At the ML-r²SCAN level, La2Co4Pt3 in Fmmm shows a cohesive energy with spin-orbit coupling of 5.14 eV/atom.